* CuZr/Al₂O₃ interface, interfacial oxygen 4.5 nm⁻²: ML-r2SCAN (remark: a learned potential made the glass) unrelaxed work of separation 3.1 J/m²
* BeZr/ZrO₂ interface: ML-r2SCAN (remark: a learned potential made the glass) unrelaxed work of separation 4.1 J/m²